Estimates, from a fitted model

For each compound: ML-estimated electrical resistivity [μΩ·cm]; ML-estimated formation enthalpy [eV atom⁻¹]; ML-estimated shear modulus [GPa]; ML-estimated bulk modulus [gigapascals]
Ru2As 170 -0.17 76 219
MnNi2Si0.48Ge1.52 100 -0.34 60 145
Zn2Ge (space group P-62m) 28 -0.03 35.5 73
Os3Sr2O9 (space group #204) 350 -1.77 64 149
GePt2 12 -0.39 54 198
MnPtP 190 -0.60 51 136
Ni1.56Mg0.44P 64 -0.64 65 156
Mo0.89Ta0.11 7.1 -0.08 129 258